Crystal  Method  Interfacial energy γ [J/m^2]
Ru2B3 on 4H-SiC(0001)  ML-r²SCAN  1.21